A fitted model's guesses for possibly hypothetical materials:

Crystal, Space group, Case, Functional, Remark, Result
Ni9Au2O13, Cm, -, "ML-PBEsol, from the Fermi surface", -, average plasma frequency 1.48 eV
amorphous S80Si20 oxide, -, -, ML-r²SCAN, a learned potential made the glass, dielectric constant κ (static) 5.36
MgZnC, P-3m1, (10-13) surface, ML-r2SCAN+rVV10, -, work function 3.71 eV
La3Mg4Si4, P2_12_12_1, -, ML-r²SCAN, -, shear modulus of elasticity 42.2 GPa
BaLu4Ag2GeTe2S8, R32, -, ML-r²SCAN, -, static relative permittivity 16.0
NbRh6Ir2, C2/m, -, ML-r²SCAN, -, intrinsic resistivity at 300 K 22.0 μΩ-cm
CaCl2 (100) surface, Fm-3m, -, ML-r²SCAN, -, ionization potential 7.82 eV
"P3121 BaZnO2(10-10) on P63/mmc BN(0001), fit 2", -, -, ML-r2SCAN+rVV10, this method failed a lab check, work of separation 0.59 J m⁻²
IrAlSn, Fdd2, -, ML-r²SCAN, -, estimated E_g 0.00 eV
Ba3Rh4Ga4 (211) surface, I-43m, -, ML-r²SCAN, -, work function 2.76 eV
Ca3Cd2As2Se2, R-3m, -, ML-r2SCAN+rVV10, -, bulk modulus B 55 GPa
NiAl(110)/ζ-Fe2N-type Mo2C(101), -, -, ML-r2SCAN+rVV10, this method failed a lab check, work of separation 3.31 J m⁻²